crystal & symmetry & functional & result \\
\hline
cubic NaLa$_3$SiSe$_3$ & I4$_1$32, #214 & ML-r2SCAN+rVV10, quasi-harmonic to first order & r2SCAN-calculated average linear thermal expansivity at T = 300 K 12.1 10⁻⁶/K \\
hexagonal HfAuGa & P$\bar{6}$m2, #187 & ML-r2SCAN, quasi-harmonic to first order & r2SCAN-calculated average linear thermal expansivity at T = 300 K 10.0 10⁻⁶/K \\
rhombohedral Zn$_3$CdS$_4$ & R3m, #160 & ML-r2SCAN+rVV10, quasi-harmonic to first order & r2SCAN-calculated average linear thermal expansivity at T = 300 K 6.1 10⁻⁶/K \\
tetragonal Y$_6$Zr$_2$Ti$_4$S$_6$O$_{15}$ & I4/mmm, #139 & ML-r2SCAN, quasi-harmonic to first order & r2SCAN-calculated average linear thermal expansivity at T = 300 K 8.3 10⁻⁶/K \\
MnAuTe2 & P21/m & ML-r²SCAN & direction-averaged coefficient of linear thermal expansion (CLTE) at 300 K 17.2 10⁻⁶/K \\
orthorhombic Al$_2$GaCoAs$_5$ & Pca2$_1$, #29 & ML-r2SCAN+rVV10, quasi-harmonic to first order & r2SCAN-calculated average linear thermal expansivity at T = 300 K 7.3 10⁻⁶/K \\
tetragonal La$_4$Co$_3$B$_{16}$ & P4/mmm, #123 & ML-r2SCAN, quasi-harmonic to first order & r2SCAN-calculated average linear thermal expansivity at T = 300 K 6.8 10⁻⁶/K \\
monoclinic MgSc$_6$Be$_3$B$_4$O$_{19}$ & Cm, #8 & ML-r2SCAN, quasi-harmonic to first order & r2SCAN-calculated average linear thermal expansivity at T = 300 K 5.4 10⁻⁶/K \\
hexagonal Co$_3$InC & P$\bar{6}$2m, #189 & ML-r²SCAN & direction-averaged coefficient of linear thermal expansion (CLTE) at 300 K 12.2 10⁻⁶/K \\
orthorhombic Ca$_3$ScAl$_2$Zn$_6$Cu$_3$ & Pnma, #62 & ML-r2SCAN, quasi-harmonic to first order & r2SCAN-calculated average linear thermal expansivity at T = 300 K 17.1 10⁻⁶/K \\
orthorhombic SrRu$_2$C$_2$ & Fddd, #70 & ML-r2SCAN, quasi-harmonic to first order & r2SCAN-calculated average linear thermal expansivity at T = 300 K 5.9 10⁻⁶/K \\
YSc2Si2 & I4/mmm & ML-r²SCAN & direction-averaged coefficient of linear thermal expansion (CLTE) at 300 K 9.3 10⁻⁶/K \\
tetragonal Th$_{12}$Al$_3$In$_3$N$_{16}$ & I$\bar{4}$m2, #119 & ML-r2SCAN, quasi-harmonic to first order & r2SCAN-calculated average linear thermal expansivity at T = 300 K 7.2 10⁻⁶/K \\
hexagonal NbC & P$\bar{6}$m2, #187 & ML-r²SCAN & direction-averaged coefficient of linear thermal expansion (CLTE) at 300 K 5.2 10⁻⁶/K \\
Ta3Nb2Ge5Sb3As2 & R3 & ML-r²SCAN & direction-averaged coefficient of linear thermal expansion (CLTE) at 300 K 8.0 10⁻⁶/K \\
tetragonal Sr$_2$CuAgN & P4/mmm, #123 & ML-r2SCAN, quasi-harmonic to first order & r2SCAN-calculated average linear thermal expansivity at T = 300 K 14.8 10⁻⁶/K \\